SrSn0.5Hf0.5O3/LaLu0.75Sc0.25O3 grown on K0.5Na0.5TaO3(001) | an ML model of a dielectric-dependent hybrid + SOC (remark: this method failed a lab check) | conduction-band edge of the second layer above that of the first layer: 0.65 eV